A fitted model's guesses:

At the ML-DFT-r2SCAN level, the point defect V_O⁰ in K1 O1 Rb1 (Cmcm, orthorhombic) (O-rich) shows an energy of formation of 4.22 eV.

At the ML-r2SCAN+rVV10 with HSE06 band edges level, the R3c bismuth ferrite (11-20)/P3121 tellurium (10-10) interface shows an Ev(BiFeO3) - Ev(Te) of -2.08 eV.

According to ML-r2SCANh, Dy2O2S (P-3m1) has a static dielectric constant κ of 12.6.

At the ML model of the study of adsorption in HSE06 (starting from r2SCAN's structures) level, the (10-3) Bi5 Cu4 Te10 surface (C2/m, monoclinic) shows an energy of adsorption of OH from the Heyd–Scuseria–Ernzerhof (HSE06) functional of 0.58 eV.